{"compound": "crystalline PdZn on amorphous Al2O3", "method": "ML-r2SCAN meta-GGA", "remark": "a learned potential made the glass; this method failed a lab check", "gate electrode EWF [eV]": 4.60}